Predictions of a model fitted to DFT for known or invented materials (not calculations).

We ran ML-r²SCAN on AgNaF4 in P21/c and found that its vibrational free energy F_vib at T = 50 K is 46.7 meV atom⁻¹.